Approximate values: calculated results with some random noise added.

With exchange and correlation described by approximate HSE06 hybrid DFT, the metastable (0/-1) acceptor level below the conduction band for a Ti dopant on an In site paired with an O interstitial in cubic indium oxide is about 0.50 eV.
Checked the approximate r2SCAN meta-GGA solute-vacancy binding energy (positive when binding is favorable) for migration of the Pd_{Ni}–v_{Ni} pair in Ni (nickel) (Fm-3m, fcc) and got about 0.06 eV.
The approximate HSE06 hybrid DFT number for the metastable (-1/-2) double acceptor level above the valence band of an Al dopant on a Hf site paired with a N dopant on an O site in baddeleyite-type hafnium oxide is about 1.8 eV.
Within approximate r2SCAN meta-GGA, the (0/-2) transition level above the valence band for a La dopant on a Zr site paired with a Sc dopant on a Zr site in monoclinic zirconia (remark: the host may rearrange around La_Zr–Sc_Zr(0)) comes to about 0.7 eV.
If you need the 3D migration barrier for vanadium interstitial migration in ZnTe (zinc telluride) (F-43m, zinc-blende, 2+ charge state, unpaired electrons: 3) (remark: The search reached its limit of time before it had tried every likely hop, so a lower path is likelier than usual), approximate HSE06 hybrid DFT gives about 1.67 eV.
For Cu in Pt at 500 K, the free energy of grain boundary segregation expected from approximate r2SCAN meta-GGA is about 0.3 eV.
